Machine-learning estimates for materials that may not exist (not simulated directly)

an ML model of a dielectric-dependent hybrid + SOC run on β-AlGaO3–β-Ga2O3 heterointerface, pseudomorphic on β-Al0.5In0.25Ga1.25O3(001) (remark: this method failed a lab check) finished: valence-band offset (first layer minus the second layer) = -0.10 eV